Estimates, from a fitted model

For each compound: ML-estimated lattice parameter c [ångströms]; ML-estimated energy of formation [eV per atom]; ML-estimated Debye temperature [K]; ML-estimated volume per atom V₀ [Å³]
hexagonal CsKTeP₂O₉ (P6₅, #170) | 12.08 -2.19 336 15.9
trigonal AlYTeS₆ (P3̄1c, #163) | 9.45 -1.07 265 23
P-62m ErTlPt | 3.954 -0.84 180 21
hexagonal FeGd₁₀Si₃ (P6₃/mmc, #194) | 6.92 -0.49 226 27
tetragonal HgGaInTe₄ (I4̄2m, #121) | 12.00 -0.37 165 32
P-62m Fe1.49Rh0.51P | 3.532 -0.54 404 11.8
hexagonal ScPMg (P6₃/mmc, #194) | 8.33 -1.02 489 18.5
tetragonal GaCsH₈N₄ (P4/n, #85) | 6.54 -0.37 310 11.2
huntite-type EuAl₃B₄O₁₂ | 8.13 -3.13 692 9.0
rhombohedral Ta₁₂Dy₆Y (R3c, #161) | 13.13 -0.02 186 22
rhombohedral Nb₃O₈ (R3̄m, #166) | 8.69 -2.79 406 14.3
P63/mmc Au0.74In0.26 | 5.98 -0.16 148 17.8
P-31c RbSrAlF6 | 9.35 -3.86 331 15.5
P31 CeZrSmO5 | 8.83 -3.83 419 14.4
tetragonal GdSrAsO (P4/nmm, #129) | 13.96 -2.47 280 22
hexagonal GaMgCe₃O₇ (P6₃, #173) | 7.29 -3.40 406 13.9
tetragonal MnMgSb₂ (I4/mmm, #139) | 10.61 -0.34 245 24
I4/mcm Mn3AsP | 6.86 -0.43 354 14.3
hexagonal Na₂.₈Li₀.₂Sb (P6₃/mmc, #194) | 11.41 -0.55 261 29
tetragonal ZnRb₃Br₅ (I4/mcm, #140) | 14.52 -1.81 133 36
tetragonal NdB₂Ir₂C (I4/mmm, #139) | 10.19 -0.58 345 12.8
trigonal As₃CdSe₆Tl (P31c, #159) | 12.88 -0.26 164 26
P4/nmm InBiS2O | 13.96 -0.88 222 21
hexagonal Ti₀.₁₅V₀.₈₅B₂ (P6/mmm, #191) | 3.908 -0.76 1086 8.0
trigonal SrSiTeO₆ (P312, #149) | 5.29 -2.44 482 12.8
tetragonal RbSrSeF (P4/nmm, #129) | 13.63 -2.67 232 27
hexagonal ORhMg (P6̄2c, #190) | 5.81 -1.72 442 11.7
rhombohedral LuRbTe₂ (R3̄m, #166) | 26.01 -1.52 172 36
tetragonal OsMnSr₂O₆ (I4/mcm, #140) | 9.18 -2.29 374 12.6
trigonal Sn₀.₇₄₇Ge₀.₀₈₃Nb₀.₁₅₅S₂ (P3̄m1, #164) | 11.33 -0.58 238 23
trigonal Cr₂K₁₄N₈O (P3̄, #147) | 8.21 -0.45 258 22
hexagonal SnIrHo (P6̄2m, #189) | 3.966 -0.89 245 21